compound & space group & functional & wavelength (dip in reflectance) [nm] \\
\hline
La8Zn3Te4Se & R-3m & ML-r2SCAN+rVV10 & 499 \\
Y$_{2}$Zn$_{5}$Ga$_{3}$ & P3m1, #156 & ML-DFT-r2SCAN & 515 \\
Mg$_{6}$BiO$_{8}$ & R$\bar{3}$m, #166 & ML-DFT-r2SCAN & 520 \\
Zr$_{4}$MnSnC$_{2}$ & P$\bar{6}$m2, #187 & ML-DFT-r2SCAN & 475 \\
Ti4PdAlC2 & P-6m2 & ML-DFT-r2SCAN & 563 \\
SrSnSb & P4/nmm & ML-r2SCAN+rVV10 & 472 \\
Mn$_{3}$Nb$_{3}$Zn$_{3}$AgAs$_{6}$Pd$_{5}$ & C2/c, #15 & ML-DFT-r2SCAN & 511 \\
YPdGa5 & P4/mmm & ML-DFT-r2SCAN & 643 \\
NaGa$_{4}$AgGe$_{4}$P$_{4}$ & I4/mmm, #139 & ML-DFT-r2SCAN & 591 \\
La3Sc4Si4 & I4/mmm & ML-DFT-r2SCAN & 481 \\
CaScMn$_{2}$In$_{2}$Bi$_{2}$ & Fm$\bar{3}$m, #225 & ML-DFT-r2SCAN & 470 \\
Cr$_{2}$Mn$_{5}$N$_{2}$ & C2/m, #12 & ML-DFT-r2SCAN & 479 \\
MnPtZnAl & F$\bar{4}$3m, #216 & ML-DFT-r2SCAN & 495 \\
Mg$_{16}$Zn$_{16}$Ir$_{7}$Pt & Cm, #8 & ML-DFT-r2SCAN & 457 \\
FeGaAl$_{5}$ & P4/mmm, #123 & ML-DFT-r2SCAN & 536 \\
NaAsTe & P4/nmm & ML-r2SCAN+rVV10 & 439 \\